1. orthorhombic KVOF4 in Pnma, #62: ML-r²SCAN n-type DOS effective mass 24.9 m_e
2. hexagonal Ba3SbN in P6_3/mmc, #194: ML-r2SCAN+rVV10 n-type DOS effective mass 0.78 m_e
3. triclinic Li2AgThCl8 in P-1, #2: ML-r2SCAN+rVV10 n-type DOS effective mass 8.7 m_e
4. monoclinic Sr2Cd(OH)6 in P2_1/c, #14: ML-r²SCAN n-type DOS effective mass 0.43 m_e
5. triclinic RbPaH2Cl8 in P-1, #2: ML-r2SCAN+rVV10 n-type DOS effective mass 33 m_e
6. orthorhombic SrYO(BO3) in Pnma, #62: ML-r²SCAN n-type DOS effective mass 0.58 m_e
7. laurionite-type Ba(OH)Cl: ML-r²SCAN n-type DOS effective mass 0.48 m_e
8. monoclinic P10H10Br4MnN2 in C2/c, #15: ML-r2SCAN+rVV10 n-type DOS effective mass 4.8 m_e
9. monoclinic N9H6CrO3 in P2_1/m, #11: ML-r2SCAN+rVV10 n-type DOS effective mass 10.1 m_e
10. tetragonal Ca3RuTa4O15 in P4/mbm, #127: ML-r²SCAN n-type DOS effective mass 3.1 m_e
11. monoclinic C5H14N2O7Se2Zn in P2_1, #4: ML-r2SCAN+rVV10 n-type DOS effective mass 6.2 m_e
12. rhombohedral BaAgBSe3 in R3, #146: ML-r2SCAN+rVV10 n-type DOS effective mass 1.73 m_e
13. monoclinic Ag4HgSi2Te7 in Cc, #9: ML-r²SCAN n-type DOS effective mass 0.154 m_e
14. monoclinic Sn(SeH)Br in C2/m, #12: ML-r2SCAN+rVV10 n-type DOS effective mass 0.62 m_e
15. monoclinic Rb2NiAs2O6 in C2/m, #12: ML-r²SCAN n-type DOS effective mass 3.0 m_e
16. Ca4SeS3 in P2/c: ML-r²SCAN n-type DOS effective mass 0.92 m_e